Approximate values from a learned model

[ML-r2SCAN] K3Zn2Si6AgO16 [Pmmn]: refractive index (RI) = 1.593
[ML-r2SCAN+U and HSE06] Fe4HfNd2Ca7Cl4O16 [P21/c]: refractive index (RI) = 1.98